Surrogate-model predictions

ML-r2SCAN+rVV10 gives cubic LaPd₃(110) grown on tetragonal LaOF(100) (remark: this method failed a lab check: work of separation) a work of separation of 1.7 J/m².
ML-r2SCAN+rVV10 gives In(101) deposited on TaB(111) (remark: this method has passed no lab check, and failed one on pairs that react) a work of separation of 2.37 J/m².
ML-r2SCAN+rVV10 gives hexagonal Ti(101̄0) grown on trigonal MgBr₂(0001) (remark: this method failed a lab check: work of separation) a work of separation of 0.34 J/m².
ML-r2SCAN+rVV10 predicts that cubic YMg(100) grown on tetragonal Cr₅B₃(101) has a work of separation of 3.62 J/m².
ML-r2SCAN+rVV10 predicts that K(110) deposited on corundum-type Al₂O₃(112̄0) (remark: this method failed a lab check: a work of adhesion's change between two substrates) has a work of separation of 0.72 J/m².
ML-r2SCAN+rVV10 predicts that tetragonal CdZnTe₂(112) [zincblende (110)] grown on orthorhombic PtGeSe(010) has a work of separation of 0.57 J/m².
ML-r2SCAN+rVV10 predicts that P63/mmc YCuO2(11-22) on I-42d AgGaSe2(101) has a work of separation of 1.01 J/m².
ML-r2SCAN+rVV10 predicts that hexagonal LaSeF(101̄0) grown on orthorhombic SrZrO₃(010) has a work of separation of 0.96 J/m².
ML-r2SCAN+rVV10 predicts that A15 Nb₃Te(111) grown on trigonal PtSe₂(0001) has a work of separation of 2.28 J/m².
ML-r2SCAN+rVV10 gives P63/mmc Zn(0001) on Cmcm ZrTe5(010) a work of separation of 0.3 J/m².
ML-r2SCAN+rVV10 gives CdI2-type PdTe₂(0001) grown on cubic YPt₃(100) a work of separation of 2.28 J/m².
ML-r2SCAN+rVV10 gives full-Heusler Co₂MnAl(110) grown on tetragonal V₃B₂(201) a work of separation of 5.16 J/m².
ML-r2SCAN+rVV10 gives tetragonal Bi₂O₂Se(112) grown on rhombohedral NaHoS₂(0001) a work of separation of 0.76 J/m².
ML-r2SCAN+rVV10 gives Pm-3m ZrRh3(111) on Fm-3m Co2FeAl(100) a work of separation of 4.23 J/m².
ML-r2SCAN+rVV10 gives α-Ti₃SiC₂(0001) grown on antifluorite Be₂C(111) (remark: this method failed a lab check: work of separation) a work of separation of 3.97 J/m².
ML-r2SCAN+rVV10 predicts that orthorhombic ZrGe₂(010) grown on orthorhombic CoGe₂(201) has a work of separation of 2.78 J/m².
ML-r2SCAN+rVV10 gives cubic Ir(110) grown on rhombohedral Ni₃C(101̄4) a work of separation of 5.53 J/m².
ML-r2SCAN+rVV10 gives P63/mmc Ru(10-10) on P6222 NbSi2(0001) a work of separation of 5.51 J/m².
ML-r2SCAN+rVV10 gives K(110) deposited on Sc₂Si₂O₇(110) (remark: this method failed a lab check: a work of adhesion's change between two substrates) a work of separation of 0.51 J/m².
ML-r2SCAN+rVV10 predicts that monoclinic La₂SiO₅(010) grown on monoclinic Nb₂O₅(001) has a work of separation of 1.46 J/m².
ML-r2SCAN+rVV10 predicts that Pm-3m TiRu(110) on Pm-3m Ba3SnO(110) has a work of separation of 1.57 J/m².
ML-r2SCAN+rVV10 gives tetragonal Sn(100) grown on orthorhombic MoO₃(100) (remark: this method failed a lab check: work of separation) a work of separation of 0.56 J/m².
ML-r2SCAN+rVV10 gives I-42m V3S(110) on Fm-3m PtIn2(110) a work of separation of 2.24 J/m².
ML-r2SCAN+rVV10 gives P63/mmc BaNiO3(10-10) on P212121 BaSiO3(001) a work of separation of 1.12 J/m².
ML-r2SCAN+rVV10 predicts that orthorhombic TiSi(210) grown on cubic ZrN(100) has a work of separation of 1.74 J/m².
ML-r2SCAN+rVV10 predicts that P4/nmm PaAs2(001) on Pmn21 Te2SO7(010) (remark: this method failed a lab check: work of separation) has a work of separation of 0.65 J/m².
ML-r2SCAN+rVV10 predicts that tetragonal CuInSe₂(110) grown on orthorhombic LaScO₃(100) has a work of separation of 1.08 J/m².
ML-r2SCAN+rVV10 predicts that cubic FeNi₃(100) grown on hexagonal Cr₂AlC(0001) has a work of separation of 6.12 J/m².
ML-r2SCAN+rVV10 predicts that monoclinic Ir₄Si₅(100) grown on cubic Rb₂TeCl₆(111) (remark: this method failed a lab check: work of separation) has a work of separation of 0.48 J/m².
ML-r2SCAN+rVV10 gives Pm-3m RuAl(110) on Pna21 MgSiN2(010) (remark: this method failed a lab check: work of separation) a work of separation of 2.26 J/m².
ML-r2SCAN+rVV10 predicts that trigonal MgBr₂(0001) grown on rhombohedral KBrO₃(112̄0) has a work of separation of 0.18 J/m².
ML-r2SCAN+rVV10 gives P6/mmm VB2(10-12) on P213 FeSi(100) (remark: this method failed a lab check: work of separation) a work of separation of 4.49 J/m².